Estimates, from a fitted model

# ML-estimated fundamental band gap [electronvolts]; ML-estimated bulk modulus [gigapascals]; ML-estimated average atomic volume [Å³]; ML-estimated Debye temperature θ_D [K]; ML-estimated heat conductivity [W m⁻¹ K⁻¹]
In$_2$H$_3$Br$_9$ = 3.74 9.7 28.0 121 0.83
Ag$_6$BiS$_6$ = 0.96 47.4 21.1 172 0.272
Pt0.8Pd0.2Se2 = 0.80 53 20.3 210 3.95
Cu2Zn0.59Cd0.41SnS4 = 1.41 69 20.5 290 2.86
RhBr$_3$ = 1.50 23.5 25.5 164 1.96
Cu$_6$Ti$_6$O$_{24}$H$_{12}$ (No. 148) = 2.88 80 9.47 485 2.95
SiAg$_2$HgSe$_4$ = 1.55 47.3 25.1 168 0.328
K$_{1.9}$Rb$_{0.1}$TiCu$_2$S$_4$ = 2.09 35.9 21.9 282 1.41
Ag2F14MnZr2 = 2.88 30.1 14.67 233 0.95
Rb1.6Na2.4Nb2S11 = 2.24 20.0 25.1 218 1.12
PtSSe = 0.85 49.6 19.34 225 15.4
SrAs2 = 0.90 41.6 25.9 243 1.23
Ir$_3$SO$_5$ = 1.48 227 11.49 364 15.4
Ni$_{0.2}$Fe$_{0.8}$O = 2.28 159 9.92 472 5.8
HoF₀.₃I₂.₇ = 3.60 17.4 38.4 125 0.80
Be$_2$C$_{0.94}$O$_4$Pd$_{0.06}$ = 3.96 89 9.89 679 9.0
Sr$_2$Ru$_{0.9}$Os$_{0.1}$O$_5$ = 0.85 106 13.68 380 2.05
CaSnAs$_2$ = 0.82 47.4 27.1 225 2.64
KH$_3$Ir$_2$O$_6$ = 0.73 74 11.06 310 2.82
Zn$_{5.45}$GaSn$_{0.55}$O$_8$ = 3.01 148 11.76 433 8.1
ZrS$_{0.58}$Se$_{1.42}$ = 1.24 36.8 24.4 231 5.3
Cs$_{0.75}$K$_{0.25}$NbS$_2$ (No. 194) = 1.20 69 22.1 306 2.80
Cl$_2$Cu$_3$Ga$_2$O$_5$ = 2.18 55 14.41 313 3.88
SrSn$_{0.7}$Al$_{0.3}$O$_3$ = 4.31 168 12.53 520 3.44
Cu$_2$GeSe$_{1.3}$S$_{1.7}$ = 1.36 72 19.88 280 1.50
MgZrTeO$_6$ = 4.16 157 11.57 553 6.7
Ni$_4$Ta$_2$O$_9$ = 3.37 189 10.49 492 4.92
Ag3NbS4 (P-43m) = 2.46 25.5 25.4 183 1.23
cerium iron cobalt phosphide (CeFe₃.₄Co₀.₆P₁₂) (Im-3, #204) = 0.09 143 14.04 652 11.7
In$_{1.61}$Cu$_{0.39}$Se$_{2.3}$ = 1.04 39.4 27.1 201 2.57
KNbS$_2$O$_7$ = 3.73 24.7 14.93 303 1.88
La3BSe6 = 1.77 60 25.8 226 0.99